Compound	Space group	Method	Result
LaPtGa	Pnma	ML-r2SCAN	Drude plasma frequency 3.13 eV
YHfSc3Ti3Pd8	Cc	ML-r2SCAN	Drude plasma frequency 2.92 eV
La12Co6Au	Im-3	ML-r2SCAN	Drude plasma frequency 1.96 eV
YRuRhPd	F-43m	ML-r2SCAN	Drude plasma frequency 4.53 eV
La3CuAl3	C2/m	ML-r2SCAN	Drude plasma frequency 2.09 eV
Li6LaGe3H3Pd7	Pm-3m	ML-r2SCAN	Drude plasma frequency 4.67 eV
Ti5Sn6As3RhS13	P-4m2	ML-r2SCAN	Drude plasma frequency 1.93 eV
Sc5CuZn4	P4/mmm	ML-r2SCAN	Drude plasma frequency calculated with r2SCAN 4.20 eV
Ca2RuSn2	C2/m	ML-r²SCAN+rVV10	Drude plasma frequency 2.57 eV
CuSnPd4Au5	P2/m	ML-r2SCAN	Drude plasma frequency 5.60 eV
Tc6NiCu2	P-62m	ML-r2SCAN	Drude plasma frequency 4.10 eV
Fe3Co5NiGe3	Amm2	ML-r2SCAN	Drude plasma frequency 4.42 eV